Estimates from a network trained on simulations for materials that may not exist

Q: What does ML-DFT-HSE06 give for a-(SiO2)0.693(La2O3)0.196(Al2O3)0.111 (remark: a learned potential made the glass)?
A: The predicted bandgap energy with band tails included is 5.73 eV.

Q: What does ML-DFT-HSE06 give for Mg4CdIn2Ga4O24P4 (space group C2/m, no. 12)?
A: The electronic part of the relative permittivity (ε_el) is 3.06.

Q: What does ML-r²SCAN+rVV10 give for neutral V_Sr in CuBiSrS3 (space group Cmcm, no. 63) (μ_Sr at the Sr-rich limit)?
A: The E_form is 5.55 eV.

Task: estimate the ML-r²SCAN+rVV10 result for C28H28Cl2Pb2 (space group P-1, no. 2).
Answer: effective mass (holes) 4.2 m0

Task: estimate the ML-r²SCAN+rVV10 result for neutral V_O in SnBe4RaO7 (space group P6_3mc, no. 186) (μ_O at the O-rich limit).
Answer: E_form 5.76 eV

Task: estimate the ML-DFT-HSE06 result for UMgRa2O6 (space group Fm-3m, no. 225).
Answer: predicted energy gap 3.87 eV

Task: estimate the ML-DFT-r2SCAN result for ScAlZn2 (space group P4/mmm).
Answer: predicted energy gap 0.00 eV

Task: estimate the ML-DFT-r2SCAN result for a TiB/ZnTe (001) stack.
Answer: areal energy density of the interface 1.35 J/m²

Q: What does ML-r²SCAN+rVV10 with HSE06 band edges give for a Be (0001) coating on Y2Si2O7 (110)?
A: The electron injection barrier is 2.50 eV.

Task: estimate the ML-RPBE result for ScCu3O6 (110) (space group Ia-3, no. 206).
Answer: ΔE_O (RPBE) 2.72 eV

Task: estimate the ML-DFT-r2SCAN result for a Nb3Rh/AlSb (001) stack.
Answer: areal energy density of the interface 0.63 J/m²

Q: What does ML-r²SCAN+rVV10 with HSE06 band edges give for a tetragonal W2B (001) contact to ilmenite-type CaSnO3 (0001) (remark: this method failed a lab check)?
A: The electron injection barrier is 0.04 eV.

Task: estimate the ML-r²SCAN+rVV10 result for BaCl2 (space group Pnma) (remark: without LO-TO splitting).
Answer: highest optical phonon frequency at Γ 210 cm⁻¹

Q: What does ML-r²SCAN+rVV10 with HSE06 band edges give for a NiAl (110) coating on CaO (001)?
A: The electron injection barrier is 2.33 eV.

Q: What does ML-r²SCAN+rVV10 give for amorphous Ta65Zn19Ba9Al7 oxide (remark: a learned potential made the glass)?
A: The density is 7.09 g/cm^3.

Q: What does ML-DFT-r2SCAN give for CuMn5AsSe2 (space group I-4m2, no. 119)?
A: The formation enthalpy is -0.47 eV per atom.

Q: What does ML-r²SCAN+U give for Co2Sr3O4Cl2 (space group I4/mmm, no. 139)?
A: The effective mass (holes) is 0.95 m0.

Q: What does ML-r²SCAN with HSE06 band edges give for Ti on Hf's site in Ca2HfO4 (space group Pbam) (in the growth that favours it most) (remark: further charges may be stable)?
A: The ΔH_f (E_F = E_VBM + E_g/2) is 0.69 eV.

Task: estimate the ML-DFT-r2SCAN result for the (104) surface of MgSb2 (space group P41212).
Answer: surface energy 0.45 J/m²

Q: What does ML-r²SCAN+U give for Sn12ZnBa7O32 (space group Cm, no. 8) (temperature: 300 K)?
A: The κ_lat without phonon-isotope scattering is 5.0 W/m·K.

Q: What does ML-DFT-r2SCAN give for UTb6Se8 (111) (space group C2/m, no. 12)?
A: The meta-GGA (r2SCAN) adsorption energy for *H is -0.30 eV.

Q: What does ML-r²SCAN+rVV10 with HSE06 band edges give for Fd-3m YRh2(110) on F-43m BP(110), fit 2 (remark: this method failed a lab check)?
A: The electron injection barrier is 1.28 eV.

Task: estimate the ML-DFT-HSE06 result for Si_Ga in Ga2Ag2Se3O (space group C2, no. 5) (remark: further charges may be stable).
Answer: (+/0) charge transition level above the VBM 1.40 eV

Q: What does an ML model of a dielectric-dependent hybrid with spin–orbit coupling give for the β-(Al0.625Ga0.375)2O3/β-(Al0.375Ga0.625)2O3 interface (substrate: β-Al0.75In0.25GaO3(−201)) (remark: this method failed a lab check)?
A: The valence band offset (first layer relative to the second layer) is -0.17 eV.